Machine-learning estimates, not calculations

According to ML-hybrid DFT (HSE06), a pair made of P substituting for N and Ca substituting for Al in w-aluminum nitride (remark: shallow levels aren't counted) has an acceptor level (0/-1) above E_v of 2.05 eV. At the ML-predicted hybrid DFT (HSE06) level, a pair made of an interstitial Li atom and an interstitial Cu atom in baddeleyite-type hafnia (remark: shallow levels aren't counted) shows a transition level (+2/0) above E_v of 4.52 eV. According to surrogate hybrid DFT (HSE06), a pair made of P substituting for Zr and Ga substituting for O in m-zirconium dioxide (remark: shallow levels aren't counted) has an acceptor level (0/-1) above E_v of 3.93 eV. At the ML-hybrid DFT (HSE06) level, a pair made of Ge substituting for Zn and C substituting for S in zinc-blende ZnS (F4̄3m) (remark: shallow levels aren't counted) shows a transition level (0/-2) above E_v of 2.82 eV. According to ML-predicted hybrid DFT (HSE06), a pair made of substitutional Hf and substitutional Ga in diamond (carbon) (remark: shallow levels aren't counted) has a double donor level (+2/+1) above E_v of 0.27 eV. At the ML-hybrid DFT (HSE06) level, a pair made of the C self-interstitial and Sn substituting for C in 3C-silicon carbide (F4̄3m) (remark: shallow levels aren't counted) shows an acceptor level (0/-1) above E_v of 2.2 eV. At the ML-predicted hybrid DFT (HSE06) level, a pair made of an interstitial Ni atom and Na substituting for Ge in α-quartz germania (P3₁21) (remark: shallow levels aren't counted) shows a triple acceptor level (-2/-3) above E_v of 5.04 eV. At the ML-estimated hybrid DFT (HSE06) level, a pair made of substitutional Sb and substitutional H in diamond cubic silicon (Fd3̄m) (remark: shallow levels aren't counted) shows an acceptor level (0/-1) above E_v of 1.06 eV. At the surrogate hybrid DFT (HSE06) level, Ca on In's site next to Hf on In's site in bixbyite In2O3 (Ia-3) (remark: shallow levels aren't counted) shows a donor level (+1/0) above E_v of 0.32 eV. According to ML-estimated hybrid DFT (HSE06), Si on O's site next to interstitial O in HfZrO4 (Pc) (an ordered alloy) (remark: shallow levels aren't counted) has a transition level (+2/0) above E_v of 3.26 eV. At the ML-hybrid DFT (HSE06) level, a pair made of the O self-interstitial and C substituting for O in alpha-quartz silica (remark: shallow levels aren't counted) shows a double acceptor level (-1/-2) above E_v of 6.69 eV. At the ML-hybrid DFT (HSE06) level, a pair made of a N vacancy and Y substituting for Ga in wurtzite gallium nitride (P6₃mc) (remark: shallow levels aren't counted) shows an acceptor level (0/-1) above E_v of 3.1 eV. According to ML-hybrid DFT (HSE06), a pair made of Ti substituting for Al and Mg substituting for Al in rhombohedral perovskite LAO (remark: shallow levels aren't counted) has a double donor level (+2/+1) above E_v of 0.11 eV. At the ML-predicted hybrid DFT (HSE06) level, I on N's site next to W on Si's site in Si2N2O (Cmc21) (remark: shallow levels aren't counted) shows a transition level (+4/+3) above E_v of 1.19 eV. According to surrogate hybrid DFT (HSE06), a pair made of the O self-interstitial and Cl substituting for O in α-aluminum oxide (R3̄c) (remark: shallow levels aren't counted) has a triple donor level (+3/+2) above E_v of 0.15 eV. At the ML-hybrid DFT (HSE06) level, a pair made of Te substituting for O and Sn substituting for In in IGZO (P2/m) (atomically ordered alloy) (remark: shallow levels aren't counted) shows a transition level (+5/+3) above E_v of 0.09 eV. According to surrogate hybrid DFT (HSE06), a pair made of Zr substituting for Si and N substituting for Si in zinc-blende SiGe (F4̄3m) (atomically ordered alloy) (remark: shallow levels aren't counted) has an acceptor level (0/-1) above E_v of 0.62 eV. According to ML-hybrid DFT (HSE06), a pair made of an interstitial H atom and Li substituting for W in 2H-tungsten diselenide (P6₃/mmc) (remark: shallow levels aren't counted) has a double acceptor level (-1/-2) above E_v of 0.7 eV. According to surrogate hybrid DFT (HSE06), a pair made of an As vacancy and Sc substituting for Ga in zinc-blende gallium arsenide (F4̄3m) (remark: shallow levels aren't counted) has a transition level (+1/-1) above E_v of 0.72 eV. At the surrogate hybrid DFT (HSE06) level, a pair made of La substituting for B and Cd substituting for B in hexagonal boron nitride (remark: shallow levels aren't counted) shows a double donor level (+2/+1) above E_v of 0.4 eV. At the surrogate hybrid DFT (HSE06) level, a pair made of S substituting for O and Fe substituting for Y in C-type yttria (remark: shallow levels aren't counted) shows a transition level (+4/+2) above E_v of 1.05 eV. At the ML-estimated hybrid DFT (HSE06) level, Ag on Mg's site next to Li on Mg's site in MgO (Fm-3m) (remark: shallow levels aren't counted) shows a donor level (+1/0) above E_v of 0.17 eV. According to ML-hybrid DFT (HSE06), a pair made of S substituting for O and Ca substituting for Ti in anatase (titanium dioxide) (remark: shallow levels aren't counted) has a transition level (0/-2) above E_v of 2.49 eV. At the ML-predicted hybrid DFT (HSE06) level, a pair made of Si substituting for O and N substituting for O in β-gallium(III) oxide (C2/m) (remark: shallow levels aren't counted) shows a transition level (+4/+3) above E_v of 1.02 eV.